ML estimates for real and hypothetical materials.

Compound, Method, Remark, Formation energy E_f [eV atom⁻¹]
a-Ni0.61Ti0.2Ta0.19, ML-r2SCAN, a learned potential made the glass, -0.2
non-crystalline Se0.39S0.31Ba0.3, ML-r2SCAN+rVV10, a learned potential made the glass, -1.1
"non-crystalline zirconium scandium oxynitride (Sc/(Zr+Sc) = 0.16, N/(N+O) = 0.58)", ML-r2SCAN+rVV10, a learned potential made the glass, -2.5
amorphous Ga40Sn38Zn22 oxide, ML-r2SCAN+rVV10, a learned potential made the glass, -1.8
amorphous Sn5Sb4Te91, ML-r2SCAN+rVV10, a learned potential made the glass, 0.1
a-Zr0.37Cu0.29Ni0.25Ta0.09, ML-r2SCAN, a learned potential made the glass, -0.1
a-Mo0.77Al0.15Y0.08, ML-r2SCAN, a learned potential made the glass, 0.2
amorphous Ge38As26S36, ML-r2SCAN+rVV10, a learned potential made the glass, -0.1
non-crystalline Ta0.78H0.22 (2.044 g/cm3), ML-r2SCAN+rVV10, a learned potential made the glass, 0.1
a-Fe0.81B0.11Hf0.08, ML-r2SCAN, a learned potential made the glass, 0.0
non-crystalline Te0.56Ag0.17S0.15Si0.12, ML-r2SCAN+rVV10, a learned potential made the glass, 0.0
"non-crystalline silicon aluminum boron oxynitride (Al/(Si+Al+B) = 0.38, B/(Si+Al+B) = 0.15, N/(N+O) = 0.24)", ML-r2SCAN+rVV10, a learned potential made the glass, -2.5
"non-crystalline titanium aluminum oxynitride (Al/(Ti+Al) = 0.24, N/(N+O) = 0.43)", ML-r2SCAN+rVV10, a learned potential made the glass, -2.5
non-crystalline Al0.7Hf0.22Zr0.08O1.65, ML-r2SCAN+rVV10, a learned potential made the glass, -3.4
non-crystalline Si0.54Na0.34Mg0.12O1.37, ML-r2SCAN+rVV10, a learned potential made the glass, -2.8
non-crystalline Nb0.59Ge0.38As0.03, ML-r2SCAN+rVV10, a learned potential made the glass, -0.3
amorphous C37N33Si17O13 at 2.834 g/cm³, ML-r2SCAN+rVV10, a learned potential made the glass, -0.7
non-crystalline Se0.57Te0.37Sb0.06, ML-r2SCAN+rVV10, a learned potential made the glass, 0.1
amorphous (HfO2)0.551(La2O3)0.239(Ta2O5)0.21, ML-r2SCAN+rVV10, a learned potential made the glass, -3.6
non-crystalline Zn0.68Ge0.21Si0.11O1.32, ML-r2SCAN+rVV10, a learned potential made the glass, -1.8
non-crystalline Ge0.46Se0.26Te0.21Sb0.07, ML-r2SCAN+rVV10, a learned potential made the glass, 0.0
amorphous Ge94Sc6 oxynitride with 19% N, ML-r2SCAN+rVV10, a learned potential made the glass, -1.5
non-crystalline Si0.54Li0.26Al0.2O1.51, ML-r2SCAN+rVV10, a learned potential made the glass, -2.9
non-crystalline Se0.57As0.24Si0.19, ML-r2SCAN+rVV10, a learned potential made the glass, -0.2